Task: estimate the ML-HSE06 hybrid DFT result for the (001) surface of C14H12BrNO (P-1) (from the bulk band edges).
Answer: ionisation energy 5.79 eV

Task: estimate the ML-r²SCAN+rVV10 result for bilayer TiCu₂Te₄ (remark: this method failed a lab check).
Answer: W_sep 0.369 J m⁻²

Q: What does ML-r²SCAN+rVV10 with HSE06 band edges give for Fm-3m DyH2(111) on F-43m CuI(110) (remark: this method failed a lab check; 4f levels left out)?
A: The Schottky barrier to the conduction band is 0.95 eV.

Task: estimate the ML-r²SCAN+rVV10 result for monolayer PtTe2 on WSi2(110).
Answer: ideal work of separation (unrelaxed) 1.37 J m⁻²

Q: What does ML-r²SCAN+rVV10 give for Ti₅AsTe₄ (I4/mmm, no. 139)?
A: The modulus of elasticity in shear is 39.6 GPa.

Task: estimate the ML-r²SCAN+rVV10 result for a (010)-oriented surface of CrSeBr (Pmmn, no. 59).
Answer: ionisation energy 6.09 eV

Task: estimate the ML-HSE06 hybrid DFT result for C₁₃H₁₆Cl₄OP (P1̄, no. 2).
Answer: predicted E_gap 4.26 eV

Q: What does ML-r²SCAN+D3 give for non-crystalline tellurium-sulfur (28 at.% Te and 72 at.% S) (remark: a learned potential made the glass)?
A: The predicted electronic band gap ignoring tail states is 1.37 eV.

Task: estimate the ML-r2SCAN meta-GGA result for Pt₁₇Ga₂ (P3̄m1, no. 164).
Answer: formation energy from the elements -0.16 eV per atom

Task: estimate the ML-r²SCAN+rVV10 with HSE06 band edges result for 1L PtTe₂ on a VTe₂ electrode (remark: this method failed a lab check).
Answer: Schottky barrier to the conduction band 0.75 eV

Q: What does ML-r2SCAN meta-GGA give for BaIn₄Ag₈ (I4/mmm, no. 139)?
A: The incompressibility is 70 GPa.

Q: What does ML-r2SCAN meta-GGA give for a film of Hf₂Si on ZnO(101̄0)?
A: The interfacial energy γ is -3.19 J m⁻².

Q: What does ML-r²SCAN+rVV10 give for SrSnSb4 (C2/m)?
A: The ħω_p is 3.11 eV.

Q: What does ML-r2SCAN meta-GGA give for the neutral S vacancy in TeIrS (P2₁3, no. 198) (S-rich)?
A: The defect formation enthalpy ΔH_f is 1.57 eV.

Task: estimate the ML-r²SCAN+rVV10 result for Pbam PbZrO₃(001)/C2/c LaNbO₄(110) (remark: this method failed a lab check).
Answer: ideal work of separation 1.55 J m⁻²

Q: What does ML-r2SCAN meta-GGA give for amorphous nickel-titanium-boron (68 at.% Ni, 19 at.% Ti and 13 at.% B) (remark: a learned potential made the glass)?
A: The material density is 7.70 g/cc.

Task: estimate the ML-r²SCAN on a learned potential's paths result for interstitial S (Sᵢ) diffusion in Ag₂BeSnS₄ (I4̄2m, no. 121) (path: the easiest).
Answer: migration energy barrier 0.52 eV

Task: estimate the ML-r²SCAN+rVV10 result for CsK₃Cr₁₂S₂₀ (R3̄, no. 148) (remark: without LO-TO splitting).
Answer: highest optical phonon frequency at Γ 378 cm^-1

Task: estimate the ML-r2SCAN meta-GGA result for Ca₂AlSbO₆ (Fm3̄m, no. 225).
Answer: r2SCAN-calculated ε_inf 3.58

Q: What does ML-HSE06 hybrid DFT give for amorphous Si17Ge23Te29Se31 (remark: a learned potential made the glass)?
A: The predicted electronic band gap ignoring tail states is 1.79 eV.

Task: estimate the ML-r2SCAN meta-GGA result for CPO-27-Cu (C₈H₂Cu₂O₆).
Answer: static dielectric constant κ 4.89

Task: estimate the ML-r²SCAN+rVV10 result for amorphous Si96Mg4 oxide (remark: a learned potential made the glass).
Answer: material density 2.24 g/cc

Q: What does ML-r2SCAN meta-GGA give for a film of ZrMo₂ on 4H-SiC(0001̄)?
A: The interfacial energy γ is 0.51 J m⁻².

Task: estimate the ML-r²SCAN+rVV10 result for the CuAu(101)/IrSi(010) interface (remark: this method failed a lab check).
Answer: ideal work of separation 2.94 J m⁻²